These calculated values have been blurred a little, so none is exact.

The entry for interstitial tantalum (Ta_i) diffusion in monoclinic zirconium oxide (P21/c, charge state +2, unpaired electrons: 1) records the approximate DFT (r2SCAN) migration barrier (along [1 0 1]) as about 2.77 eV.
Within approximate hybrid DFT (HSE06), the migration barrier (along [0 0 1]) for interstitial palladium (Pd_i) diffusion in zircon-type hafnium orthosilicate (I41/amd, charge state 0) comes to about 0.0 eV.
The short answer is that the approximate DFT (r2SCAN) migration barrier (in all three dimensions) for interstitial lithium (Li_i) diffusion in tetragonal strontium titanium oxide (I4/mcm, charge state +1) is about 1.3 eV.
Result for vacancy-assisted diffusion of substitutional carbon on oxygen sites in β-gallia (C2/m, charge state 0), approximate DFT (r2SCAN) level, migration barrier (along [0 1 0]): 3.36 eV.
Modelling Fe migration by the interstitial mechanism in ZnO (P63mc, wurtzite, charge +2, unpaired electrons: 4) with approximate DFT (r2SCAN), one finds that the migration barrier (within the (0 0 1) plane) is 0.04 eV.
Entry for Mg migration by the vacancy mechanism in InP (F-43m, zinc-blende, on In's site, paired with a vacancy of In, charge -4) (remark: The guest and the vacancy have formal charges of one sign, so they may repel, and be kept together only by the definition; In r2SCAN a form with the empty site further from the guest, or the host further rearranged, lies up to 0.2 eV below the lowest compact form): approximate DFT (r2SCAN) migration barrier (in all three dimensions) = about 1.7 eV.
Within the approximate DFT (r2SCAN) approximation, the migration barrier (in all three dimensions) for vacancy-assisted diffusion of substitutional silver on gold sites in gold (Au) takes the value about 0.71 eV.
The migration barrier (within the (0 0 1) plane) that approximate DFT (r2SCAN) assigns to vacancy-assisted diffusion of substitutional chlorine on sulfur sites in bulk 2H-molybdenum(IV) sulfide (P63/mmc, charge state +1) (remark: In r2SCAN, at the highest saddle, a mostly empty level lies below the host's valence edge, so the defect may not quite hold this charge there) is 2.27 eV.
